Estimates, from a fitted model

For each compound: ML-estimated formation enthalpy [eV atom⁻¹]; ML-estimated volume per atom [Å³]; ML-estimated melting point [K]; ML-estimated room-temperature thermal conductivity [W/(m K)]; ML-estimated Young's modulus [gigapascals]
Pd6F13 = -1.65 13.48 1160 9.6 61
ScSbO₃ = -2.67 15.20 1449 4.13 85
Fe(OK)₂ = -1.57 18.50 1160 2.04 43.2
BaH₈Br₂O₄ = -1.36 13.04 591 1.14 26.2
Ni₇₁Pb₂₉ = 0.02 14.39 1113 12.7 111
Zn₀.₆₆Mg₀.₃₄O = -2.23 11.90 2121 17.4 124
CsC₃ (I4/mcm, No. 140) = 0.12 24.5 1018 3.29 22.6
Ag₃Ir₅ = 0.24 15.04 1747 49.9 250
Ni₂Au = 0.02 12.93 1427 65 156
CoBrO₄ (Cmcm, No. 63) = -0.44 13.86 763 3.12 61
ordered Ba₀.₂Ca₀.₈O = -3.19 15.35 2575 4.69 159
CsNb₃Cl₁₆ = -1.51 28.1 529 0.80 17.3
Cd₂As = -0.09 23.9 870 1.70 52
FeRu3Rh = 0.00 13.41 1913 38.1 353
Mn₃Ni₂Mo = -0.11 12.90 1473 15.7 203
V6Co7 = -0.17 12.01 1552 23.5 209
BaLi₆ = 0.00 28.3 480 22.8 10.3
Tl2PdF6 = -1.77 16.79 733 1.06 29.3
Si₂Ag = 0.09 18.11 1031 10.7 100
Cs₄HgCl₆ = -1.89 36.1 738 0.380 13.8
Mn0.09Al0.91Pt3 = -0.71 14.60 1764 17.0 246
LiNdSe₂ = -1.89 24.4 1633 1.91 63
Pr₂Nb = 0.02 28.2 1258 7.9 48.0
EuYO₃ = -3.73 14.49 2487 4.54 178